Estimated by a model fitted to DFT

* tetragonal Nb5Ge3(110) on cubic ZrO2(110): ML-predicted r²SCAN+rVV10 (remark: this method failed a lab check: work of separation) separation work 2.32 J/m^2
* C2/m SrBi2O4(100) on Pmn21 Te2SO7(010): ML-predicted r²SCAN+rVV10 separation work 0.14 J/m^2